* triclinic SnCr7(GaO3)8 in P-1: ML-r2SCAN+U bulk modulus 210 GPa
* Ca2PtSi in R3m: ML-r2SCAN+rVV10 bulk modulus 34.2 GPa
* monoclinic Zr6P2O in C2/m: ML-r2SCAN bulk modulus 147 GPa
* orthorhombic DyCo(GeN)6·4H2O in Cmcm: ML-r2SCAN+rVV10 bulk modulus 49.6 GPa